Estimates, from a fitted model

# ML-estimated polycrystalline bulk modulus [gigapascals]; ML-estimated highest optical phonon frequency [THz]; ML-estimated volume per atom [Å³/atom]; ML-estimated Hill shear modulus [GPa]
As6Ba3Ge3NdSb, 51 8.57 27.9 26.2
Zr$_6$BSi$_2$, 130 13.8 18.61 87
Ba2BIN2, 39 51.8 26.8 12.6
NdCaAsO$_{0.95}$F$_{0.05}$, 77 12.9 21.2 44.3
Nb$_3$Ni$_{15}$Te$_3$Au$_7$, 150 7.79 14.56 44.0
W5SnGe2, 240 8.88 15.84 94
SmCu2.21Al9.79, 90 10.8 17.00 54
La$_4$CdAu, 42 3.89 31.6 17.1